Properties predicted by machine learning for materials that may not exist (not calculations).

- CuAg2Au9 [Ibam]: ML-r²SCAN bulk modulus K 143 GPa
- BaSb2SrS5 [I4/mcm], Ba and Sb on each other's sites, charge: 0: ML-r²SCAN energy cost of swapping two nearby atoms 1.03 eV
- monoclinic Na3AcBi2Se4Te2 [#12]: ML-r²SCAN shear modulus of elasticity 19.6 GPa
- PbSn0.5Ti0.5O3/BaTiO3 on GdScO3(001): an ML model of a dielectric-dependent hybrid + spin-orbit coupling (remark: this method failed a lab check) conduction band offset (BaTiO3 relative to PbSn0.5Ti0.5O3) -0.53 eV
- Ga2Si2O7 [C2/m]: ML-G0W0 with spin-orbit coupling estimated bandgap 6.89 eV
- bilayer Ta2CuS4: ML-r²SCAN+rVV10 (remark: this method failed a lab check) interlayer separation energy 0.400 J m⁻²
- orthorhombic AuSO4 (gold(II) sulfate) [#61], S-on-Au antisite defect: ML-HSE06 (remark: further charges may be stable) (1+/0) defect level above the top of the valence band 1.47 eV
- triclinic Mg2Ti2KrF14(001) surface [#2]: ML-r²SCAN+rVV10 γ_surf 0.28 J m⁻²
- orthorhombic AuAsTe(100) surface [#29]: ML-r²SCAN IP 4.91 eV
- trigonal ordered Ba0.5Sr0.5MgNiF6 [#163]: ML-r²SCAN+U and HSE06 electronic part of the relative permittivity (ε_el) 2.09
- CdCrF6 [R-3], (01-12) surface, from the bulk band edges: ML-HSE06 IP 10.08 eV
- cubic Cr (chromium) [#213], dilute Sb dopant: ML-r²SCAN enthalpy of solution from the pure element 0.90 eV